Values estimated by a neural network for real and hypothetical materials (not calculations):

[ML-r2SCAN with hybrid band edges] amorphous Mg0.7B0.3O1.15 on GaN (remark: a learned potential made the glass; this method failed a lab check): electron barrier from GaN into Mg0.7B0.3O1.15 = 2.2 eV
[ML-r2SCAN with hybrid band edges] interface between a-In0.7Ho0.3O1.5 and Ge (remark: a learned potential made the glass; this method failed a lab check; 4f levels left out): electron barrier from Ge into In0.7Ho0.3O1.5 = 0.0 eV
[ML-r2SCAN with hybrid band edges] interface between a-Zr0.7P0.3O2.15 and GaN (remark: a learned potential made the glass; this method failed a lab check): electron barrier from GaN into Zr0.7P0.3O2.15 = 2.2 eV
[ML-r2SCAN with hybrid band edges] amorphous Hf1O1.45N0.36 on GaN (remark: a learned potential made the glass; this method failed a lab check): electron barrier from GaN into Hf1O1.45N0.36 = 1.3 eV
[ML-r2SCAN with hybrid band edges] interface between a-Y0.9Al0.1O1.29N0.14 and GaN (remark: a learned potential made the glass; this method failed a lab check): electron barrier from GaN into Y0.9Al0.1O1.29N0.14 = 1.4 eV
[ML-r2SCAN with hybrid band edges] interface between a-DyTaO4 and GaN (remark: a learned potential made the glass; this method failed a lab check; 4f levels left out): electron barrier from GaN into DyTaO4 = 1.6 eV
[ML-r2SCAN with hybrid band edges] interface between a-Si0.7Ba0.3O1.03N0.44 and SiGe (remark: a learned potential made the glass; this method failed a lab check): electron barrier from SiGe into Si0.7Ba0.3O1.03N0.44 = 2.4 eV
[ML-r2SCAN with hybrid band edges] amorphous Si0.6Sc0.4O1.8 on monolayer MoTe2 (remark: a learned potential made the glass; this method failed a lab check): electron barrier from MoTe2 into Si0.6Sc0.4O1.8 = 2.1 eV
[ML-r2SCAN with hybrid band edges] interface between a-PO1.82N0.45 and 4H-SiC (remark: a learned potential made the glass; this method failed a lab check): electron barrier from 4H-SiC into P1O1.82N0.45 = 4.1 eV
[ML-r2SCAN with hybrid band edges] interface between a-Ga0.8Sc0.2O1.09N0.27 and Si3Ge (remark: a learned potential made the glass; this method failed a lab check): electron barrier from Si3Ge into Ga0.8Sc0.2O1.09N0.27 = 0.1 eV
[ML-r2SCAN with hybrid band edges] interface between a-Y0.6La0.4O1.5 and InGaAs2 (remark: a learned potential made the glass; this method failed a lab check): electron barrier from InGaAs2 into Y0.6La0.4O1.5 = 2.6 eV
[ML-r2SCAN with hybrid band edges] interface between a-Pr0.8B0.2O1.5 and 4H-SiC (remark: a learned potential made the glass; this method failed a lab check; 4f levels left out): electron barrier from 4H-SiC into Pr0.8B0.2O1.5 = 0.3 eV